Formula, Space group, Theory, Estimated direct band gap [eV]
Na3InCl6, P-31c, ML-HSE06, 5.34
Tc2TePS3N, P21/c, ML-r2SCAN, 0.89
Rb3GdF6, P21/c, ML-HSE06, 8.32
BaAgGaTe3, P21/m, ML-HSE06, 0.83
LuAs3S6, C2/c, ML-r2SCAN, 1.38
Cs2TcI6, Fm-3m, ML-r²SCAN+rVV10, 1.19
half-Heusler YNiSb, -, ML-HSE06, 1.58
BaAg2HfO4, I222, ML-HSE06, 2.76
La2CuScSe5, P21, ML-r2SCAN, 0.74
CaMg3TiN4, I41/a, ML-r2SCAN, 3.04
Ni6Pb3S4O8, Fdd2, ML-HSE06, 2.10
ScSeO, Pnma, ML-r2SCAN, 0.97
Al3OF5, Pmn21, ML-r²SCAN+U, 3.32
Fe3Hg4RuF16, P-1, ML-r²SCAN+U, 0.47
Na2HgF6, Pnnm, ML-r2SCAN, 1.33
Ba(N3)I, P63/mmc, ML-HSE06, 4.76